For NaAlSe8Si3, the room-temperature ML-estimated band-gap energy is 3.0 eV. For EuAg2SnSe4, the room-temperature ML-estimated band-gap energy is 0.71 eV. For NaCrTi2S5.97Se0.03, the room-temperature ML-estimated band-gap energy is 0.9 eV. For Yb2ZnSe4, the room-temperature ML-estimated band-gap energy is 1.2 eV. For Zn0.02Cd0.98Br2, the room-temperature ML-estimated band-gap energy is 4.8 eV. For CaNd2Se4 (#122), the room-temperature ML-estimated band-gap energy is 2.1 eV. For Nd3.95Er0.05Se3O4, the room-temperature ML-estimated band-gap energy is 1.5 eV. For NaAgHgSe2, the room-temperature ML-estimated band-gap energy is 1.3 eV. For LiNb0.62Ta0.38O3, the room-temperature ML-estimated band-gap energy is 4.1 eV. For Li0.1Ag0.1CdP2, the room-temperature ML-estimated band-gap energy is 1.8 eV. For Gd2Y0.2In0.8ScO6, the room-temperature ML-estimated band-gap energy is 4.8 eV. For Ba2HoSb0.94Nb0.06O6, the room-temperature ML-estimated band-gap energy is 4.4 eV. For Cs0.25K0.75LaZnS3, the room-temperature ML-estimated band-gap energy is 3.7 eV. For SrSe2, the room-temperature ML-estimated band-gap energy is 1.5 eV. For Nb2Pd3S8, the room-temperature ML-estimated band-gap energy is 1.3 eV. For RbYbSiS4, the room-temperature ML-estimated band-gap energy is 2.1 eV.